Estimates from a network trained on simulations

Task: estimate the ML-r2SCAN+U result for Ti6ZnCl12 (titanium zinc chloride) (Imm2, orthorhombic).
Answer: effective mass of electrons 9.5 m₀

Q: What does ML-r²SCAN give for Ba2ScGaO5 (barium scandium gallium oxide) (Cmc2_1, orthorhombic)?
A: The effective mass of electrons is 0.49 m₀.

Task: estimate the ML-r2SCAN+rVV10 result for Cs5InTe3 (P1).
Answer: effective mass of electrons 1.44 m₀

Q: What does ML-r²SCAN give for PdCaS2 (palladium calcium sulfide) (P-4m2, tetragonal)?
A: The effective mass of electrons is 0.45 m₀.

Q: What does ML-r2SCAN+rVV10 give for Cs2CdSnCl6 (cesium cadmium tin chloride) (Cm, monoclinic)?
A: The effective mass of electrons is 0.53 m₀.

Task: estimate the ML-r²SCAN result for YCsO2 (yttrium cesium oxide) (I-42d, tetragonal).
Answer: effective mass of electrons 0.46 m₀

Q: What does ML-r²SCAN give for cesium tetrabromoaluminate (CsAlBr4) (P-62m, hexagonal)?
A: The effective mass of electrons is 0.39 m₀.

Task: estimate the ML-r2SCAN+rVV10 result for K7O2ICl2 (I4/mmm, tetragonal).
Answer: effective mass of electrons 0.45 m₀

Task: estimate the ML-r²SCAN result for NiCuMo2O8 (nickel copper molybdenum oxide) (P-1, triclinic).
Answer: effective mass of electrons 11.7 m₀

Q: What does ML-r²SCAN give for LaZrTa3O11 (C2)?
A: The effective mass of electrons is 2.64 m₀.

Q: What does ML-r2SCAN, without spin-orbit coupling, over all directions give for AcCrSe3 (actinium chromium selenide) (Pnma, orthorhombic)?
A: The effective mass of electrons is 0.60 m₀.

Task: estimate the ML-r2SCAN+rVV10 result for SrGa2As2 (strontium gallium arsenide) (P2_1/c, monoclinic).
Answer: effective mass of electrons 0.45 m₀

Task: estimate the ML-r2SCAN+rVV10 result for Na2Sc2PaS6 (C2/m).
Answer: effective mass of electrons 1.32 m₀

Task: estimate the ML-r2SCAN+rVV10 result for K3NpPu2Se6 (potassium neptunium plutonium selenide) (P2_1/c, monoclinic).
Answer: effective mass of electrons 12.6 m₀

Task: estimate the ML-r2SCAN+U result for CrHfSnO6 (P-31c).
Answer: effective mass of electrons 2.46 m₀

Q: What does ML-r²SCAN give for Ca5P3F (P63/mcm)?
A: The effective mass of electrons is 1.17 m₀.

Q: What does ML-r2SCAN+rVV10 give for C16H11As4O3Sc (P-1, triclinic)?
A: The effective mass of electrons is 4.2 m₀.

Task: estimate the ML-HSE06 with spin-orbit coupling where it matters, over all directions result for Mg6Ti6In3As3N20 (P2).
Answer: effective mass of electrons 0.86 m₀

Q: What does ML-r2SCAN+rVV10 give for Be2Tl12Hg2Se3N12O6 (P-1, triclinic)?
A: The effective mass of electrons is 0.57 m₀.

Task: estimate the ML-HSE06 with spin-orbit coupling where it matters result for LuGaF6 (Immm).
Answer: effective mass of electrons 0.57 m₀

Q: What does ML-r2SCAN+rVV10 give for ordered Cs0.8K0.2I (Immm, orthorhombic)?
A: The effective mass of electrons is 0.37 m₀.

Q: What does ML-r2SCAN+rVV10 give for AuScSnS3 (Cmcm)?
A: The effective mass of electrons is 0.47 m₀.

Q: What does ML-r2SCAN+rVV10 give for In7AlP8 (F-43m)?
A: The effective mass of electrons is 0.108 m₀.

Q: What does ML-r2SCAN+rVV10 give for Ca2SnBr3Cl3 (P-4m2, tetragonal)?
A: The effective mass of electrons is 0.55 m₀.